Estimates for ideal, clean interfaces

formula  functional  remark  work of separation (WoS) [J/m²]
PtAl(110)/Ho(101̄1) stack  surrogate r²SCAN+rVV10  -  3.6
YGa₂(101̄1)/AcH₂(111) stack  surrogate r²SCAN+rVV10  -  1.46
Mg(101̄0)/LiF(100) stack  surrogate r²SCAN+rVV10  this method failed a lab check: work of separation  0.36
Pbcn Mo2C(111) on C2/c Y2GeO5(110)  surrogate r²SCAN+rVV10  this method failed a lab check: work of separation  2.14
BiScO₃(010)/AgBr(110) stack  surrogate r²SCAN+rVV10  -  0.77
VRh₃(100)/HfSe₃(001) stack  surrogate r²SCAN+rVV10  this method failed a lab check: work of separation  1.99
R-3m Bi3Se4(0001) on P63/mmc MnTe(0001)  surrogate r²SCAN+rVV10  this method failed a lab check: work of separation  0.41
Ta₅Si₃(110)/ScPt₃(110) stack  surrogate r²SCAN+rVV10  -  4.78
ZrC(100)/YB₁₂(100) stack  surrogate r²SCAN+rVV10  -  3.04
NbPd₃(112)/W₅Si₃(110) stack  surrogate r²SCAN+rVV10  -  4.24
PtS(101)/Ag₂ZnSiO₄(010) stack  surrogate r²SCAN+rVV10  -  1.25
KNbO₃(010)/SrHfO₃(001) stack  surrogate r²SCAN+rVV10  -  2.9
ZrAl₃(001)/SnSe₂(0001) stack  surrogate r²SCAN+rVV10  this method failed a lab check: work of separation  1.93
YSe(100)/TiPtGe(100) stack  surrogate r²SCAN+rVV10  this method failed a lab check: work of separation  2.06
TbMg(100)/Nb₅Se₄(110) stack  surrogate r²SCAN+rVV10  -  2.14
Co₂MnGe(110)/LiTl(100) stack  surrogate r²SCAN+rVV10  -  2.01